# Output of a DFT surrogate (not calculations)

Formula; Space group; Method; Resistivity times mean free path along worst axis [×10⁻¹⁶ Ω m²]
Bi4SnNi4CuIn3; No. 111; ML-DFT (r2SCAN); 19.4
AgGa7Cu4; P-1; ML-DFT (r2SCAN); 13.9
Mn2Pt5Au; I4/mmm; ML-DFT (r2SCAN); 11.9
Ce3Nb2Hg6B6Mo; No. 187; ML-DFT (r2SCAN); 51